Approximate values from a learned model for materials that may not exist.

We ran ML-DFT (r2SCAN) on Pd3Mn on amorphous ZrO2 with 2 O/nm² between them (remark: a learned potential made the glass) and found that its work of adhesion Wad for rigid separation is 2.11 J m⁻².
We ran ML-DFT (r2SCAN) on Al2O3 with a TaLa3 overlayer (remark: a learned potential made the glass) and found that its work of adhesion Wad for rigid separation is 3.10 J m⁻².
We ran ML-DFT (r2SCAN) on largely disordered Lu3Mo on amorphous Al2O3 (remark: a learned potential made the glass) and found that its work of adhesion Wad for rigid separation is 4.54 J m⁻².
When Al2O3 with a Hf3Ca overlayer, with 7 interfacial O atoms per nm² is calculated with ML-DFT (r2SCAN) (remark: a learned potential made the glass), the work of adhesion Wad for rigid separation is 2.43 J m⁻².